Estimates, from a fitted model

Columns: ML-estimated formation energy [eV/atom]; ML-estimated average atomic volume [Å³]; ML-estimated thermal conductivity [W/(m K)]; ML-estimated bulk modulus B [GPa]; ML-estimated melting point [kelvin]
ErIr2Ge2: -0.79, 17.18, 15.3, 166, 1991
LaTeI: -1.8, 37.4, 0.97, 31.5, 1430
GaBr4: -0.9, 34.6, 0.97, 8.5, 342
ScIr3: -0.62, 15.01, 37.9, 248, 2330
AlISe: -1.0, 32.8, 1.95, 14.1, 952
tribarium dinitride: -0.67, 27.6, 1.12, 36.7, 1203
Na3B2F9: -3.2, 12.18, 2.32, 22.3, 574
rubidium dibromoiodate: -1.1, 37.8, 0.500, 9.5, 522